Read every value below as a machine-learned estimate of what the stated method would give, not as a calculation or measurement. Some random noise has been added.

For a film of silver(111) on fluorite-structured nickel disilicide (111) with 14.0 atoms of boron per square nanometre at the interface (remark: this method has passed no lab check, and failed one on pairs that react), the relaxed separation energy per unit area expected from ML-r²SCAN+rVV10 is about 1.8 J/m2.
At the ML-r²SCAN+rVV10 level, the relaxed separation energy per unit area for the silver(111)/rutile-structured iridium oxide (110) interface with 10.0 silicon atoms per square nanometre (remark: this method has passed no lab check, and failed one on pairs that react) is 1.7 J/m2.
For antimony(0001) on delafossite-structured PdCoO₂(011̄2) with an amount of chlorine equivalent to 0.88 ML where the two meet (remark: not checked against measurements), the relaxed work of separation at the ML-r2SCAN meta-GGA level of theory is about 0.6 J/m2.
For N-terminated δ-MoN-structured molybdenum mononitride (112̄0) coated with cobalt(0001), with chlorine at 0.43 monolayer coverage at the boundary (remark: not checked against measurements), the separation energy per unit area (after relaxation, impurity kept on the side that minimizes the energy) expected from ML-r2SCAN meta-GGA is 0.4 J/m2.
ML-r2SCAN meta-GGA puts the relaxed work of adhesion for rutile-structured iridium oxide (100) covered first with boron at 2.4 atoms per nm² and then with AgMg(110) (remark: not checked against measurements) at about 3.69 J/m2.
Using ML-r2SCAN meta-GGA, we find that the relaxed adhesion energy (work per area to split the interface, minimized over which surface keeps the impurity) for a layer of indium(101) on a substrate of rock salt-structured lithium fluoride (110) with boron at 6.0 atoms per nm² sandwiched between them (remark: not checked against measurements) is 0.4 J/m2.
If you need the impurity-modified work of separation for Sc-terminated aluminium diboride-structured scandium diboride (112̄1) covered first with boron at 10.7 atoms per nm² and then with nickel monoaluminide (110) (remark: this method has passed no lab check, and failed one on pairs that react), ML-r²SCAN+rVV10 gives 3.7 J/m2.
The ML-r²SCAN+rVV10 data give the relaxed separation energy per unit area for the copper(111)/indium oxide (011̄2) (corundum type) junction incorporating an amount of oxygen equivalent to 1/3 ML (remark: this method failed a lab check: a work of adhesion's change between two substrates) as about 1.42 J/m2.
The ML-r²SCAN+rVV10 data give the impurity-modified work of separation for the sodium(110)/Si-terminated FeSi-structured cobalt monosilicide (111) interface with 1.3e15 atoms/cm² of carbon (remark: this method has passed no lab check, and failed one on pairs that react) as about 1.81 J/m2.
The interfacial work of separation (both surfaces relaxed, impurity retained by the one that binds it more strongly) obtained with ML-r²SCAN+rVV10 for B-type pentoxide-structured niobium pentoxide (111) coated with gold(111), with a sheet density of 1.4e15 chlorine atoms per cm² at the boundary (remark: this method failed a lab check: a work of adhesion's change between two substrates) is about 0.80 J/m2.
